Estimated by a model fitted to DFT

Calculations on copper on the zinc site beside copper replacing a zinc atom in B4 ZnO with surrogate HSE06 (remark: shallow levels aren't counted) yield a transition level above valence band (0/-1) of 2.5 eV. Calculations on a substitutional vanadium impurity at the Si site complexed with a substitutional Au impurity at the Si site in 4H-SiC with estimated HSE06 yield a binding energy (positive if they attract) (Au_Si(-1) + vanadium_Si(+1) → Au_Si–vanadium_Si(0)) of 0.93 eV.